{"compound": "SrMg6Be2F18", "space_group": "P21", "method": "ML-r2SCAN", "Debye temperature [K]": 538}
{"compound": "Sr2Pd6Ge", "space_group": "C2/m", "method": "ML-r2SCAN", "Debye temperature [K]": 248}
{"compound": "LuFeIr4Zn2", "space_group": "P4/mmm", "method": "ML-r2SCAN", "Debye temperature [K]": 319}
{"compound": "DyBr3", "space_group": "Cmcm", "method": "ML-r2SCAN+rVV10", "Debye temperature [K]": 170}
{"compound": "Ca2Se", "space_group": "Cmcm", "method": "ML-r2SCAN+rVV10", "Debye temperature [K]": 289}
{"compound": "PrRhC2", "space_group": "Amm2", "method": "ML-r2SCAN", "Debye temperature [K]": 422}
{"compound": "Ti5Au6Al", "space_group": "Immm", "method": "ML-r2SCAN", "Debye temperature [K]": 266}
{"compound": "V3Rh5", "space_group": "P4/mmm", "method": "ML-r2SCAN", "Debye temperature [K]": 467}
{"compound": "Pa3Pt5", "space_group": "P4/mmm", "method": "ML-r2SCAN", "Debye temperature [K]": 207}
{"compound": "YCo2InO4", "space_group": "P-3m1", "method": "ML-r2SCAN", "Debye temperature [K]": 343}
{"compound": "La3Ag3RhAu2", "space_group": "P-62m", "method": "ML-r2SCAN", "Debye temperature [K]": 182}
{"compound": "Ti8Pd3Ag", "space_group": "P4/mmm", "method": "ML-r2SCAN", "Debye temperature [K]": 383}
{"compound": "La3AsC", "space_group": "C2/m", "method": "ML-r2SCAN", "Debye temperature [K]": 224}
{"compound": "In3Co2Si4", "space_group": "C2/m", "method": "ML-r2SCAN", "Debye temperature [K]": 339}
{"compound": "Zr2Ni2La", "space_group": "P4/mbm", "method": "ML-r2SCAN", "Debye temperature [K]": 256}
{"compound": "W2OPd", "space_group": "Pmm2", "method": "ML-r2SCAN", "Debye temperature [K]": 360}
{"compound": "La5Ti4O15", "space_group": "P-3c1", "method": "ML-r2SCAN", "Debye temperature [K]": 512}
{"compound": "BaScRh2Ir2", "space_group": "P-3m1", "method": "ML-r2SCAN", "Debye temperature [K]": 249}
{"compound": "Ca2W2Ga2C", "space_group": "C2/m", "method": "ML-r2SCAN", "Debye temperature [K]": 325}
{"compound": "DyFe4Al2", "space_group": "Pnnm", "method": "ML-r2SCAN", "Debye temperature [K]": 413}
{"compound": "Hf3InN", "space_group": "Pm-3m", "method": "ML-r2SCAN", "Debye temperature [K]": 244}
{"compound": "V4Ir2CO", "space_group": "P-3m1", "method": "ML-r2SCAN", "Debye temperature [K]": 532}
{"compound": "CaNiPtO4", "space_group": "Imma", "method": "ML-r2SCAN", "Debye temperature [K]": 322}
{"compound": "Hf8Ge2Ir", "space_group": "C2/m", "method": "ML-r2SCAN", "Debye temperature [K]": 251}
{"compound": "CaRuO2", "space_group": "P21", "method": "ML-r2SCAN", "Debye temperature [K]": 431}
{"compound": "Pr3Nd2ScAlSi5", "space_group": "Imm2", "method": "ML-r2SCAN", "Debye temperature [K]": 351}
{"compound": "Sc6Co3Si4Te2C2", "space_group": "Cmm2", "method": "ML-r2SCAN", "Debye temperature [K]": 467}
{"compound": "Y2AgSe", "space_group": "Cmcm", "method": "ML-r2SCAN", "Debye temperature [K]": 265}
{"compound": "Sc3Zr5N8", "space_group": "R-3m", "method": "ML-r2SCAN", "Debye temperature [K]": 772}
{"compound": "CaBaZn4", "space_group": "Immm", "method": "ML-r2SCAN", "Debye temperature [K]": 195}
{"compound": "ScCu3Ti2", "space_group": "P-62m", "method": "ML-r2SCAN", "Debye temperature [K]": 362}
{"compound": "SmHf3Si2Ni2B", "space_group": "I4/mmm", "method": "ML-r2SCAN", "Debye temperature [K]": 380}